Rough figures, taken from calculations and perturbed at random.

This section concerns Co_i migration in SnO2 (P42/mnm, rutile, triply positive) (remark: At the highest saddle the closed shell isn't the lowest electronic state; If the spin changes on the way, to 2 unpaired electrons, the barrier in r2SCAN could be as low as 1.11 eV; If the spin changes on the way, to 2 unpaired electrons, the barrier in HSE06 could be as low as 0.92 eV; If the spin changes on the way, to 4 unpaired electrons, the barrier in r2SCAN in the smaller cell could be as low as 1.18 eV), whose upper bound on the 3D migration barrier in approximate DFT-r2SCAN is 3.2 eV.
The short answer is that the approximate DFT-HSE06 transition level ε(+/0) measured down from the CBM for Sn incorporated on the Ga sublattice complexed with Zn on the Ga site in InGaZnO4 (P2/m, chemically ordered alloy) is about 2.33 eV.
Turning to the Ge/Si(110) heterojunction with Cu incorporated interstitially at the interface (incorporated dose: 1.59x10^14 at/cm2) (remark: another sort of site lies lower), the approximate DFT-r2SCAN E_rel of an interstitial in bulk Ge vs. the main interface site amounts to 0.45 eV.
For interstitial Cu at the Al0.25Ga0.75N/GaN(0001) interface (incorporated dose: 0.95x10^14 at/cm2), approximate DFT-r2SCAN gives the segregation energy from bulk Al0.25Ga0.75N as about -0.03 eV.
This section concerns F migration by the vacancy mechanism in GeO2 (P42/mnm, rutile, on O's site, paired with a vacancy of O, charge +3) (remark: The guest and the vacancy have formal charges of one sign, so they may repel, and be kept together only by the definition), whose energy of the highest saddle point for an impurity jump in approximate DFT-HSE06 is about 2.2 eV.
Property: minimum computed energy of the pair at 4.57 Å relative to the pair at its shortest separation (total charge +3); system: Nb incorporated on the Ti sublattice complexed with an O vacancy defect in rutile TiO2 (P42/mnm) (remark: sensitive to the host's soft mode; Nb_Ti–v_O(+3) may not be converged); approximate DFT-r2SCAN value: -0.27 eV.
Turning to C incorporated on the S sublattice complexed with F incorporated on the S sublattice in 2H-MoS2, the approximate DFT-HSE06 transition level ε(0/-) measured from the VBM amounts to 0.2 eV.
Next is N migration by the vacancy mechanism in ZnS (F-43m, zinc-blende, on S's site, paired with a vacancy of S, charge +1), where approximate DFT-HSE06 puts the energy barrier for three-dimensional migration at 2.64 eV.
